Learned estimates of DFT results for materials that may not exist.

ML-r2SCAN+rVV10 with HSE06 band edges run on Cd₃Mg₂S₄Te (I4̄m2), Fe_Mg center, in the growth environment that most promotes this defect (remark: further charges may be stable) finished: E_form at the VBM (q = 0) = 0.28 eV